| crystal | symmetry | system | method | remark | result |
|---|---|---|---|---|---|
| stack with a mixed oxide of germanium (75%) and lithium (25%) between amorphous SiO<sub>2</sub> and amorphous HfO<sub>2</sub> | - | - | ML-r²SCAN | a learned potential made the glass; this method failed a lab check; the HfO2 is largely crystalline | V<sub>t</sub> shift -0.387 V |
| film of LaIr<sub>5</sub> on Si(110) | - | - | ML-r²SCAN with HSE06 band edges | this method failed a lab check | n-type SBH 0.58 eV |
| monoclinic Sr<sub>15</sub>Sm<sub>8</sub>Hf<sub>3</sub>O<sub>33</sub> | P2<sub>1</sub>/m, monoclinic | - | ML-r²SCAN | - | ion-clamped dielectric constant 3.65 |
| Cd2GeS4 | I-4 | (103) surface | ML-r²SCAN+rVV10 | - | γ<sub>surf</sub> 0.66 J/m² |
| triclinic MnCrTi<sub>3</sub>(PO<sub>4</sub>)<sub>6</sub> | P1, triclinic | - | ML-r²SCAN+U and HSE06 | - | ion-clamped dielectric constant 3.31 |
| orthorhombic Sc<sub>2</sub>Rh<sub>3</sub>Ga<sub>4</sub> | Cmce, orthorhombic | - | ML-r²SCAN | - | plasma frequency 3.27 eV |
| hexagonal BaAl<sub>2</sub>O<sub>4</sub> | P6<sub>3</sub>, hexagonal | - | ML-r²SCAN | without LO-TO splitting | maximum zone-center phonon frequency (no LO-TO splitting) 937 1/cm |
| orthorhombic CaCuCd<sub>14</sub>O<sub>16</sub> | Pmmm, orthorhombic | - | ML-r²SCAN+U+rVV10 | - | modulus of rigidity (G) 55 GPa |
| a-(ZrO<sub>2</sub>)<sub>0.74</sub>(Y<sub>2</sub>O<sub>3</sub>)<sub>0.105</sub>(SiO<sub>2</sub>)<sub>0.155</sub> | - | - | ML-r²SCAN with HSE06's shift | a learned potential made the glass; this method failed a lab check | estimated optical band gap E<sub>g</sub> from the Tauc plot 5.27 eV |
| film of WRh<sub>3</sub> on Ge(110) | - | - | ML-r²SCAN with HSE06 band edges | this method failed a lab check | n-type SBH 0.60 eV |
| tetragonal RbFeO<sub>2</sub> | P4/nmm, tetragonal | - | ML-r²SCAN+U and HSE06 | - | ion-clamped dielectric constant 3.46 |
| orthorhombic CaMn<sub>3</sub>O<sub>6</sub> | Cmc2<sub>1</sub>, orthorhombic | - | ML-r²SCAN+U | - | formation energy per atom -2.23 eV atom⁻¹ |
| MnZn | P63/mmc | (10-10) surface | ML-r²SCAN+rVV10 | - | E<sub>vac</sub> − E<sub>F</sub> 4.41 eV |
| a-(B<sub>2</sub>O<sub>3</sub>)<sub>0.513</sub>(La<sub>2</sub>O<sub>3</sub>)<sub>0.257</sub>(ZrO<sub>2</sub>)<sub>0.23</sub> | - | - | ML-r²SCAN+rVV10 | a learned potential made the glass | per-atom formation energy -3.13 eV atom⁻¹ |
| tetragonal ZrLa<sub>4</sub> | I4/m, tetragonal | - | ML-r²SCAN | - | formation energy per atom 0.08 eV atom⁻¹ |
| tetragonal C<sub>8</sub>H<sub>8</sub>ClNO<sub>2</sub> | P-42m, tetragonal | - | ML-r²SCAN+rVV10 | - | m<sub>e</sub>* 5.0 m0 |
| film of Pt<sub>3</sub>Si on AlN(000-1) | - | - | ML-r²SCAN with HSE06 band edges | this method failed a lab check | n-type SBH 2.71 eV |
| GaN–a-In<sub>0.9</sub>N<sub>0.1</sub>O<sub>1.6</sub> interface | - | - | ML-r²SCAN with hybrid band edges | a learned potential made the glass; this method failed a lab check | conduction band discontinuity (In<sub>0.9</sub>N<sub>0.1</sub>O<sub>1.6</sub> relative to GaN) -1.46 eV |
| amorphous Si56Ca28La16 oxynitride with 37% N | - | - | ML-r²SCAN | a learned potential made the glass | ΔE<sub>form</sub> -2.48 eV atom⁻¹ |
| tetragonal LaMn<sub>4</sub>Ga<sub>8</sub> | I4/mmm, tetragonal | - | ML-r²SCAN | - | plasma frequency 2.93 eV |
| monoclinic Th<sub>2</sub>SnO<sub>5</sub> | C2/c, monoclinic | - | ML-r²SCAN | - | modulus of rigidity (G) 41.6 GPa |
| NbH2 on Si(001) | - | - | ML-r²SCAN with HSE06 band edges | this method failed a lab check | n-type SBH 0.37 eV |
| a-(HfO<sub>2</sub>)<sub>0.667</sub>(Al<sub>2</sub>O<sub>3</sub>)<sub>0.187</sub>(Sc<sub>2</sub>O<sub>3</sub>)<sub>0.147</sub> | - | - | ML-r²SCAN with HSE06's shift | a learned potential made the glass; this method failed a lab check | estimated optical band gap E<sub>g</sub> from the Tauc plot 5.60 eV |
| (1 0 -1)-oriented monoclinic ordered MgSn<sub>0.5</sub>Ge<sub>0.5</sub>N<sub>2</sub> surface | Pc, monoclinic | - | ML-r²SCAN+rVV10 | - | valence band maximum below the vacuum level 4.89 eV |